Output of a DFT surrogate for materials that may not exist (not calculations)

According to ML-r²SCAN+rVV10, GdRbS2 [P6_3/mmc, No. 194] has a conduction-band density-of-states effective mass of 1.4 m_e.

At the ML-r²SCAN+rVV10 level, C6H16Sn2Br4N2 [P2_1/c, No. 14] shows a conduction-band density-of-states effective mass of 3 m_e.

According to ML-r²SCAN+rVV10, Ag2RbCl3 [Immm, No. 71] has a conduction-band density-of-states effective mass of 0.4 m_e.

At the ML-r²SCAN+rVV10 level, Tl3Y2SbS6 [C2/m] shows a conduction-band density-of-states effective mass of 0.5 m_e.